These calculated values have been blurred a little, so none is exact

According to approximate HSE06, substitutional Ga on the Si sublattice next to a Ni atom at an interstitial site in silicon has a binding energy, neutral complex from neutral partners of 0.54 eV. According to approximate HSE06, Ag on Zn's site next to Mg on Zn's site in B4 ZnO has a binding energy (positive if they attract) (Ag_Zn(0) + Mg_Zn(0) → Ag_Zn–Mg_Zn(0)) of 0.06 eV. At the approximate HSE06 level, F on O's site next to interstitial H in rhombohedral LaAlO3 shows a neutral binding energy of 2.53 eV. According to approximate HSE06, F on S's site next to N on S's site in 2H-MoS2 [P63/mmc] has a binding energy evaluated at mid-gap of 1.04 eV.